A fitted model's guesses for materials that may not exist (not simulated directly):

## NbS [#129]
ML-r2SCAN+rVV10 results
C66: 139.0 GPa

## Nb5SnTe3Tl2 [#129]
ML-r2SCAN+rVV10 results
C66: 46.0 GPa

## B2BaPtRh [#119]
ML-r2SCAN meta-GGA results
C66: 107.7 GPa

## Dy3Fe2Ge3 [Cmcm]
ML-r2SCAN meta-GGA results
C66: 72.0 GPa

## AuGa2LaRh [#129]
ML-r2SCAN meta-GGA results
C66: 34.3 GPa

## Pd5TaZn4 [#123]
ML-r2SCAN meta-GGA results
C66: 56.2 GPa

## CoGa5Rh6 [#71]
ML-r2SCAN meta-GGA results
C66: 99.6 GPa

## K2Nb2P2S11 [#11]
ML-r2SCAN+rVV10 results
C66: 5.0 GPa

## Mg3GaSi3Ni2Ir2 [P4/mmm]
ML-r2SCAN meta-GGA results
C66: 79.6 GPa

## Ca5Sn2Te8 [#71]
ML-r2SCAN+rVV10 results
C66: 21.7 GPa

## Dy3Fe2Ge4 [#12]
ML-r2SCAN meta-GGA results
C66: 78.4 GPa

## Cr2VW5 [#139]
ML-r2SCAN meta-GGA results
C66: 120.2 GPa

## Pt9Al2Sb [P4/mmm]
ML-r2SCAN meta-GGA results
C66: 93.4 GPa

## ordered AgGa0.5Al0.5Se2 [#82]
ML-r2SCAN+rVV10 results
C66: 24.6 GPa

## F2OSn [#4]
ML-r2SCAN meta-GGA results
C66: 49.5 GPa

## Cd4O8SnTe [#123]
ML-r2SCAN meta-GGA results
C66: 38.7 GPa